Machine-learning estimates, not calculations

Crystal; Theory; Remark; Work of separation [J/m²]
P63/mmc NiSb(10-11)/Pm-3m HfIr3(100) junction; ML-predicted r2SCAN+rVV10; -; 4.08
molybdenum disilicide-structured MoSi2(110)/Ag(001) interface; ML-predicted r2SCAN+rVV10; this method has passed no lab check, and failed one on pairs that react; 2.23
Pb(001) on Si3N4(10−10) (α-silicon nitride structure); ML-predicted r2SCAN+rVV10; this method failed its lab check; 1.26
Pnnm Ti2Se(010)/Pbcn BiVO4(001) junction; ML-predicted r2SCAN+rVV10; this method failed a lab check: work of separation; 2.53
Cmcm BaCu4S3(011)/Pbam Bi2Al4O9(010) junction; ML-predicted r2SCAN+rVV10; -; 0.24
P4/mmm PdHg(101) on P4/mbm KAlF4(001); ML-predicted r2SCAN+rVV10; this method failed a lab check: work of separation; 0.23
I4/mmm Y2BiO2(101)/I4/mmm HfH2(101) junction; ML-predicted r2SCAN+rVV10; -; 1.33
P213 CoSi(100)/I4/mmm SrGa4(103) junction; ML-predicted r2SCAN+rVV10; -; 2.25